At the ML-r²SCAN level, FeGaPd₂ in P4/mmm shows a shear modulus μ of 52 GPa.
According to ML-r2SCAN+D3, amorphous Ge35Ga9Si7Te36Se13 (remark: a learned potential made the glass) has a formation energy per atom of -0.06 eV/atom.
According to ML-r²SCAN, the PdCoO₂–InP(110) interface has an interfacial energy of -1.77 J m⁻².
According to ML-PBEsol + SOC, SrZn2Sb2 in P-3m1 has an intrinsic resistivity at 300 K of 54 μΩ·cm.
According to ML-r2SCAN+rVV10 with HSE06 band edges, BaO₂(001) [I4/mmm] grown on ZnO(112̄0) [P6₃mc] has a VBO (BaO₂ − ZnO) of 0.18 eV.
According to ML-r2SCANh, KSbTe2 in Fd-3m has a heat of formation of -0.61 eV/atom.
At the ML-r²SCAN level, Y₅Pd₂Sb (332) in I4/mcm shows a WF of 3.23 eV.
According to ML-GGA-PBEsol, LaSiNiSnGe in P2₁/m has a bulk elastic modulus of 94 GPa.